Machine-learning estimates for real and hypothetical materials (not simulated directly).

ML-r²SCAN run on Ru2Ir5AlZr2 (space group P4/mbm) finished: reflectivity (633 nm) = 57.8 %